Estimates, from a fitted model

# ML-estimated fundamental band gap [electron volts]; ML-estimated high-frequency dielectric constant; ML-estimated bulk modulus [GPa]; ML-estimated volume per atom [Å³ per atom]
Tb2Se3, 1.77, 8.6, 75, 25
Ge2.8Si0.2Os2, 0.66, 18.8, 200, 15.1
Rb1.16In1.16Yb0.02Sb0.66O4, 3.39, 3.28, 90, 15.6
CoP4, 0.25, 17.1, 140, 14.6
RbBi0.02Er1.98AsS7, 2.36, 5.2, 33, 25
Fm-3m CsTl0.9I0.15Cl2.85, 2.84, 3.52, 15, 35
Nd3S5, 2.59, 7.3, 80, 23
RbAl3GeO7, 6.02, 2.56, 80, 13.8
AlV0.92Zn0.08Te2O8, 2.90, 4.43, 51, 13.1
CsPb0.79Sn0.21Cl3, 2.80, 3.86, 20, 35
Al3GaSb3As, 1.34, 10.5, 61, 27
BaEu2H8Os, 1.65, 4.98, 42, 13.5
GeP2, 1.47, 11.1, 42, 18.5
Na2Mg(SnS3)2, 2.70, 4.45, 26, 25
Mg2CoNa2(SeO)2, 2.25, 4.03, 53, 17.3
CdIr2S4, 1.39, 9.5, 120, 18.8